Machine-learning estimates, not calculations

ML-r²SCAN+rVV10 predicts that Ti<sub>3</sub>Al (0001) on a monoclinic MoO<sub>2</sub> (100) substrate has a work of interfacial separation of 3.88 J m⁻².
ML-r²SCAN+rVV10 predicts that Pm-3m TiTc(110) on I-42m V3S(100) has a work of interfacial separation of 4.42 J m⁻².
ML-r²SCAN+rVV10 gives Rb<sub>2</sub>S<sub>3</sub> (110) on a Cu<sub>2</sub>MgSiS<sub>4</sub> (010) substrate a work of interfacial separation of 0.45 J m⁻².
ML-r²SCAN+rVV10 gives GeSe (001) on a ZnAs (001) substrate a work of interfacial separation of 0.44 J m⁻².
ML-r²SCAN+rVV10 predicts that P63/mmc Lu(0001) on P-3m1 Pd3P2S8(0001) (remark: this method failed a lab check: work of separation) has a work of interfacial separation of 3.3 J m⁻².
ML-r²SCAN+rVV10 gives Pa (101) on a ScB<sub>2</sub> (11-20) substrate a work of interfacial separation of 4.51 J m⁻².
ML-r²SCAN+rVV10 predicts that Cr<sub>2</sub>AlC (0001) on a CaSe (100) substrate (remark: this method failed a lab check: work of separation) has a work of interfacial separation of 1.41 J m⁻².
ML-r²SCAN+rVV10 predicts that OsP<sub>2</sub> (101) on a LaN (100) substrate has a work of interfacial separation of 1.73 J m⁻².